formula, space group, theory, result
Ti16Sn3TeO40, P1, ML-r²SCAN, volume 11 Å³ per atom
Fe(AlF4)2, C2/m, ML-r2SCAN+U+rVV10, predicted gap slope with log volume 0.4 eV